Estimates from a network trained on simulations for possibly hypothetical materials

| Formula | Space group | Method | Remark | Result |
|---|---|---|---|---|
| monoclinic C<sub>12</sub>H<sub>11</sub>ClFeO | P2<sub>1</sub>, #4 | ML-DFT-HSE06 | without LO-TO splitting | highest zone-center phonon 3201 cm-1 |
| amorphous Si<sub>0.88</sub>Sc<sub>0.12</sub>O<sub>1.94</sub> | - | ML-DFT-r2SCAN | a learned potential made the glass | estimated gap with tail states 4.7 eV |